Within ML-r2SCAN + SOC, Be1 Cl5 Li3 (space group I4/mcm, tetragonal) is found to have a conduction spin splitting coefficient α of 0.0000 eV Å.
Within ML-r2SCAN, the (1 0 0) face of B1 O2 Se1 Y1 (space group Cmc2_1, orthorhombic) (from the bulk band edges) is found to have an electron affinity of 2.46 eV.